ML estimates for real and hypothetical materials (not first-principles results)

[ML-r2SCAN with HSE06's shift] amorphous indium-germanium-arsenic-tellurium (51 at.% In, 15 at.% Ge, 13 at.% As and 21 at.% Te) (remark: a learned potential made the glass; this method failed a lab check): estimated optical band gap Eg from the Tauc plot = 0.30 eV
[ML-r2SCAN with HSE06's shift] amorphous Mo87Lu13 oxynitride with 42% N (remark: a learned potential made the glass; this method failed a lab check): estimated optical band gap Eg from the Tauc plot = 3.01 eV
[ML-r2SCAN with HSE06's shift] amorphous Si72B21Al7 oxynitride with 36% N (remark: a learned potential made the glass; this method failed a lab check): estimated optical band gap Eg from the Tauc plot = 5.41 eV
[ML-r2SCAN with HSE06's shift] amorphous germanium-antimony-tellurium (2 at.% Ge, 33 at.% Sb and 65 at.% Te) (remark: a learned potential made the glass; this method failed a lab check): estimated optical band gap Eg from the Tauc plot = 0.63 eV
[ML-r2SCAN with HSE06's shift] amorphous Mg-doped TiO2 (11 cation % Mg) (remark: a learned potential made the glass; this method failed a lab check): estimated optical band gap Eg from the Tauc plot = 4.04 eV
[ML-r2SCAN with HSE06's shift] amorphous Al54Si46 oxynitride with 18% N (remark: a learned potential made the glass; this method failed a lab check): estimated optical band gap Eg from the Tauc plot = 5.63 eV
[ML-r2SCAN with HSE06's shift] a-Si17.4Nb15.9B3.7O29N34 (remark: a learned potential made the glass; this method failed a lab check): estimated optical band gap Eg from the Tauc plot = 3.17 eV
[ML-r2SCAN with HSE06's shift] amorphous Si79Mg21 oxynitride with 12% N (remark: a learned potential made the glass; this method failed a lab check): estimated optical band gap Eg from the Tauc plot = 6.03 eV
[ML-r2SCAN with HSE06's shift] amorphous Mg71Nb29 oxide (remark: a learned potential made the glass; this method failed a lab check): estimated optical band gap Eg from the Tauc plot = 4.51 eV
[ML-r2SCAN with HSE06's shift] a-Al-Si-B-Y-O (cation ratio Al:Si:B:Y = 48:33:10:9) (remark: a learned potential made the glass; this method failed a lab check): estimated optical band gap Eg from the Tauc plot = 6.41 eV
[ML-r2SCAN with HSE06's shift] amorphous In69Ni27Ta4 oxide (remark: a learned potential made the glass; this method failed a lab check): estimated optical band gap Eg from the Tauc plot = 2.37 eV
[ML-r2SCAN with HSE06's shift] amorphous germanium-selenium-sulfur (10 at.% Ge, 36 at.% Se and 54 at.% S) (remark: a learned potential made the glass; this method failed a lab check): estimated optical band gap Eg from the Tauc plot = 1.98 eV